README: all listed values are machine-learned estimates of what the stated method would give and should not be cited as calculations or measurements. Some random noise has been added.

Within ML-estimated HSE, the Eb (isolated defects minus complex) for neutral defects for the Y–Ca complex (Y_Ge–Ca_Si) in zincblende Si0.5Ge0.5 (ordered alloy phase) comes to 2.5 eV.
Going by ML-estimated r2SCAN+rVV10, the relaxed separation work for Ag (111) on LaOBr (001) (matlockite structure) with 4.7e14 atoms/cm² of Mn where the two meet (remark: this method failed a lab check: a work of adhesion's change between two substrates) should be about 0.53 J m-2.
For the segregation energy (final minus initial energy as the dopant leaves the semiconductor interior for the best interface site) of a single In atom replacing Si at the junction of Be5Au and Si (001) (remark: an idealized interface), ML-estimated r²SCAN yields -1.8 eV.
Evaluating the pair binding energy (positive means attraction) for neutral defects for the tantalum-platinum pair (Ta(i)–Pt(Mo)) in molybdenite (MoS2) (P63/mmc, No. 194) with ML-estimated HSE gives about 4.31 eV.
For reference, the ML-estimated r²SCAN interface segregation energy (lowest-energy interface site minus semiconductor bulk site) for an interstitial B atom at the interface that Si (111) forms with YGe (remark: an idealized interface) is -3.42 eV.
